amorphous SiO₂-Ta₂O₅-SrO (molar ratio 92.2:3.6:4.1) was studied in ML-r2SCAN (remark: a learned potential made the glass), where its formation energy equals -2.94 eV per atom.
Within ML-r2SCAN+rVV10, Ga5Se6N [C2/m] is found to have an estimated VBM–CBM gap of 0.47 eV.
Within ML-r2SCAN, rhombohedral Mg10Hg5Te24 [R-3] is found to have an estimated VBM–CBM gap of 1.00 eV.
Within ML-r2SCAN+rVV10, a-Ge23S33Si3Te41 (remark: a learned potential made the glass) is found to have a Young's modulus E of 18.1 GPa.
Within ML-r2SCAN+rVV10, the Al3Sc(111)/YB-ended YB2(11−21) interface (remark: this method failed a lab check) is found to have a work of separation (WoS) of 2.46 J/m^2.
rhombohedral RbZn2(BO3)Br2 [R32] (at 300 K) was studied in ML-r2SCAN, where its isotopically pure κ_ph equals 0.88 W m-1 K-1.
Within ML-r2SCAN, the (10-10) surface of Ga3TaC4 [P-62m] is found to have a surface energy γ of 0.95 J/m^2.
The (1 1 0) surface plane of monoclinic Sc15IO16(O2)8 [Cm] was studied in ML-r2SCAN, where its surface energy γ equals 1.03 J/m^2.